Machine-learning estimates, not calculations

Task: estimate the ML-estimated r2SCAN+rVV10 result for a Cs(100) [Im-3m]/PrMg2(100) [Fd-3m] stack.
Answer: work of separation 0.6 J/m²

Task: estimate the ML-estimated r2SCAN+rVV10 result for C2/c GdNbO4(110) on Pmc21 ScAlN2(100) [wurtzite (11-20)].
Answer: work of separation 1.6 J/m²

Task: estimate the ML-estimated r2SCAN+rVV10 result for an Au(110) [Fm-3m]/Nb2C(011) [Pnma] stack.
Answer: work of separation 3.1 J/m²

Q: What does ML-estimated r2SCAN+rVV10 give for a Ti2GaN(10-10) [P6_3/mmc]/Zr3AlN(010) [Cmcm] stack?
A: The work of separation is 2.1 J/m².

Q: What does ML-estimated r2SCAN+rVV10 give for the Ni(111)/orthorhombic perovskite-type LaScO3(100) interface (remark: this method failed a lab check: a work of adhesion's change between two substrates)?
A: The work of separation is 1.6 J/m².

Q: What does ML-estimated r2SCAN+rVV10 give for a Mg2NF(100) [I4_1/amd]/RbSmO2(10-14) [R-3m] stack?
A: The work of separation is 0.9 J/m².

Q: What does ML-estimated r2SCAN+rVV10 give for a Ti2O(10-10) [P-3m1]/Bi4Se3(0001) [R-3m] stack?
A: The work of separation is 3.1 J/m².

Task: estimate the ML-estimated r2SCAN+rVV10 result for an Al(111) [Fm-3m]/Tb(10-11) [P6_3/mmc] stack.
Answer: work of separation 2.4 J/m²

Task: estimate the ML-estimated r2SCAN+rVV10 result for I4/mcm Mo2B(211) on P3121 Te(10-10) (remark: this method failed a lab check: work of separation).
Answer: work of separation 2.4 J/m²

Q: What does ML-estimated r2SCAN+rVV10 give for a Nb3Al2C(110) [P4_132]/Rh(111) [Fm-3m] stack?
A: The work of separation is 5 J/m².

Q: What does ML-estimated r2SCAN+rVV10 give for a ZrN(100) [Fm-3m]/ScSi(010) [Cmcm] stack?
A: The work of separation is 1.5 J/m².

Q: What does ML-estimated r2SCAN+rVV10 give for a Ba3SnO(110) [Pm-3m]/Zn(10-10) [P6_3/mmc] stack?
A: The work of separation is 1 J/m².

Q: What does ML-estimated r2SCAN+rVV10 give for a Rb2Te(111) [Fm-3m]/MgSiAs2(100) [I-42d] stack?
A: The work of separation is 0.8 J/m².

Q: What does ML-estimated r2SCAN+rVV10 give for a Cs2HgO2(001) [I4/mmm]/CuFeO2(01-12) [R-3m] stack?
A: The work of separation is 0.4 J/m².

Task: estimate the ML-estimated r2SCAN+rVV10 result for an Ac(100) [Fm-3m]/Pt(111) [Fm-3m] stack.
Answer: work of separation 4.1 J/m²

Q: What does ML-estimated r2SCAN+rVV10 give for P213 PtAl(110) on C2/m Pt3Si(10-1)?
A: The work of separation is 3.5 J/m².

Task: estimate the ML-estimated r2SCAN+rVV10 result for a Sn(100) [I4_1/amd]/TiH2(112) [I4/mmm] stack.
Answer: work of separation 1.4 J/m²

Q: What does ML-estimated r2SCAN+rVV10 give for Pmn21 Cu3PSe4(010) on R-3m CaUO4(01-12)?
A: The work of separation is 0.7 J/m².

Task: estimate the ML-estimated r2SCAN+rVV10 result for a HfRu(111) [Pm-3m]/Pt(111) [Fm-3m] stack.
Answer: work of separation 4.6 J/m²

Q: What does ML-estimated r2SCAN+rVV10 give for the Au(001)/Mo-ended A15-type Mo3Si(001) interface (remark: this method has passed no lab check, and failed one on pairs that react)?
A: The work of separation is 3.2 J/m².

Q: What does ML-estimated r2SCAN+rVV10 give for Pm-3m LaSn3(111) on Pnnm FeAs2(001) (remark: this method failed a lab check: work of separation)?
A: The work of separation is 1.8 J/m².

Q: What does ML-estimated r2SCAN+rVV10 give for the Ir(111)/Ga2O3(0001) (corundum type) interface (remark: this method failed a lab check: a work of adhesion's change between two substrates)?
A: The work of separation is 1.2 J/m².

Q: What does ML-estimated r2SCAN+rVV10 give for a BaAg2(011) [Imma]/V2AlC(0001) [P6_3/mmc] stack?
A: The work of separation is 2.1 J/m².

Task: estimate the ML-estimated r2SCAN+rVV10 result for Fm-3m ScSb(100) on Im-3m V(100).
Answer: work of separation 3.1 J/m²